Estimates for ideal, clean interfaces

## Im-3m Ta(110) with a Pm-3m PdCu3(110) overlayer
ML-estimated r²SCAN+rVV10 results
work of separation: 4.47 J/m²

## Al2O3(01−12) (corundum structure) with a Be(0001) overlayer
ML-estimated r²SCAN+rVV10 results
remark: this method failed a lab check: a work of adhesion's change between two substrates
work of separation: 1.19 J/m²

## Pm-3m VIr3(110) on Pm-3m LaZn(100)
ML-estimated r²SCAN+rVV10 results
work of separation: 4.39 J/m²

## Pm-3m CsPbCl3(100) with a R-3m CuAlO2(01-12) overlayer
ML-estimated r²SCAN+rVV10 results
work of separation: 0.64 J/m²

## Y-terminated YB2(11−21) (aluminium diboride structure) with a TiN(001) overlayer
ML-estimated r²SCAN+rVV10 results
remark: this method has passed no lab check, and failed one on pairs that react
work of separation: 1.24 J/m²

## Fd-3m MgAl2O4(110) with a Pnma Na2S5(110) overlayer
ML-estimated r²SCAN+rVV10 results
work of separation: 0.77 J/m²

## I4/mmm Sr2ZnN2(001) with a Fm-3m Co2MnSi(110) overlayer
ML-estimated r²SCAN+rVV10 results
remark: this method failed a lab check: work of separation
work of separation: 1.06 J/m²

## Fm-3m RbCl(100) with an I-4 Cu2ZnSnS4(100) overlayer
ML-estimated r²SCAN+rVV10 results
work of separation: 0.14 J/m²